Estimates for ideal, clean interfaces

the hexagonal GaN (11-20)/monoclinic HfZrO4 (102) [ferroelectric hafnia (210)] interface was studied in ML-estimated r2SCAN+rVV10, where its work of interfacial separation equals 1.6 J/m².
the ZrSi2 (010)/Y3TaO7 (010) interface was studied in ML-estimated r2SCAN+rVV10 (remark: this method failed a lab check: work of separation), where its work of interfacial separation equals 1.5 J/m².
Fd-3m NdPt2(110) on C2/m Pt3Si(10-1) was studied in ML-estimated r2SCAN+rVV10, where its work of interfacial separation equals 3.8 J/m².
Fm-3m ZrO2(110) on P63mc CdSe(11-20) was studied in ML-estimated r2SCAN+rVV10, where its work of interfacial separation equals 0.6 J/m².
Within ML-estimated r2SCAN+rVV10, the 4H SiC (0001)A/CaSnF6 (01-12) interface is found to have a work of interfacial separation of 2 J/m².
Within ML-estimated r2SCAN+rVV10, the SrGeTeO6 (11-20)/InGaP2 (001) [zincblende (100)] interface is found to have a work of interfacial separation of 1.3 J/m².
the Mo2B (211)/AgAlTe2 (110) interface was studied in ML-estimated r2SCAN+rVV10 (remark: this method failed a lab check: work of separation), where its work of interfacial separation equals 1.8 J/m².
the Ga (010)–CeO2 (111) interface was studied in ML-estimated r2SCAN+rVV10 (remark: this method failed a lab check: a work of adhesion's change between two substrates), where its work of separation (WoS) equals 1.6 J/m².
the Rb2Te (111)/cubic ZrO2 (111) interface was studied in ML-estimated r2SCAN+rVV10, where its work of interfacial separation equals 0.3 J/m².
Within ML-estimated r2SCAN+rVV10, the ScNi2 (100)/BeSiN2 (010) interface (remark: this method failed a lab check: work of separation) is found to have a work of interfacial separation of 3.1 J/m².
P4/nmm InBi(001) on P4/mmm CuAu(001) was studied in ML-estimated r2SCAN+rVV10, where its work of interfacial separation equals 1.6 J/m².
the CuInSe2 (101)/NaBr (110) interface was studied in ML-estimated r2SCAN+rVV10, where its work of interfacial separation equals 0.3 J/m².
Within ML-estimated r2SCAN+rVV10, the hexagonal CdS (11-20)/CaSO4 (010) interface is found to have a work of interfacial separation of 0.5 J/m².
the Ra (100)/Ba4Sb2O (001) interface was studied in ML-estimated r2SCAN+rVV10 (remark: this method failed a lab check: work of separation), where its work of interfacial separation equals 0.7 J/m².
the ZrB12 (100)/BiOF (001) interface was studied in ML-estimated r2SCAN+rVV10 (remark: this method failed a lab check: work of separation), where its work of interfacial separation equals 1.1 J/m².
Within ML-estimated r2SCAN+rVV10, Im-3m W(110) on Cmcm TiSi2(021) is found to have a work of interfacial separation of 4.3 J/m².
Pnnm OsP2(010) on Pna21 ZnCl2(110) was studied in ML-estimated r2SCAN+rVV10, where its work of interfacial separation equals 0.8 J/m².
Within ML-estimated r2SCAN+rVV10, the Co2Si (101)/TiSi2 (001) (Cmcm) interface is found to have a work of interfacial separation of 4.3 J/m².
Within ML-estimated r2SCAN+rVV10, the LaPd3 (100)/SnO2 (110) interface (remark: this method failed a lab check: work of separation) is found to have a work of interfacial separation of 2.3 J/m².
Within ML-estimated r2SCAN+rVV10, the PdAs2 (110)/AlB2 (10-11) interface is found to have a work of interfacial separation of 1.9 J/m².
Within ML-estimated r2SCAN+rVV10, R-3m Ge4As2Te7(0001) on I4/mmm Ba4Sb2O(001) is found to have a work of interfacial separation of 0.5 J/m².
the Bi (01-12)/DyNiSb (110) interface was studied in ML-estimated r2SCAN+rVV10 (remark: this method failed a lab check: work of separation), where its work of interfacial separation equals 1.2 J/m².
Within ML-estimated r2SCAN+rVV10, the MgB2 (10-10)/In (101) interface is found to have a work of interfacial separation of 1.8 J/m².
P4/mbm V3B2(201) on P21/m ZrTe3(001) was studied in ML-estimated r2SCAN+rVV10, where its work of interfacial separation equals 1.9 J/m².
the Lu (10-10)/TaP (103) interface was studied in ML-estimated r2SCAN+rVV10, where its work of interfacial separation equals 3.6 J/m².
the TaAs (103)/CuInSe2 (101) interface was studied in ML-estimated r2SCAN+rVV10 (remark: this method failed a lab check: work of separation), where its work of interfacial separation equals 0.9 J/m².
Within ML-estimated r2SCAN+rVV10, the Ba2HfS4 (001)/CaO (100) interface is found to have a work of interfacial separation of 0.5 J/m².
Within ML-estimated r2SCAN+rVV10, I4/mmm Ba2ZnN2(101) on R-3m RbYS2(11-20) is found to have a work of interfacial separation of 1.1 J/m².
Within ML-estimated r2SCAN+rVV10, Pnma NiGe(001) on C2/m NbTe2(20-1) is found to have a work of interfacial separation of 0.8 J/m².
Pnnm FeAs2(001) on P63/mmc MoTe2(0001) was studied in ML-estimated r2SCAN+rVV10, where its work of interfacial separation equals 0.8 J/m².
Within ML-estimated r2SCAN+rVV10, the LiF (100)/MgH2 (100) interface is found to have a work of interfacial separation of 0.3 J/m².
Im-3m K(111) on Fd-3m TiW(111) [bcc (111)] was studied in ML-estimated r2SCAN+rVV10, where its work of interfacial separation equals 1.2 J/m².